Estimates for ideal, clean interfaces

Au (001) coating on ZrO2 (001) (baddeleyite structure) by surrogate r2SCAN+rVV10 (remark: this method failed a lab check: a work of adhesion's change between two substrates) => work of interfacial separation per unit area 0.86 J/m²
tetragonal AgLaOS (102) on a TiSi2-type RuAl2 (001) substrate by surrogate r2SCAN+rVV10 => interface separation energy 1.46 J/m²
trigonal PtSe2 (0001) on a rhombohedral SrSn2As2 (0001) substrate by surrogate r2SCAN+rVV10 => interface separation energy 0.38 J/m²
hexagonal TaS2 (0001) on a CrB-type TaB (111) substrate by surrogate r2SCAN+rVV10 => interface separation energy 1.87 J/m²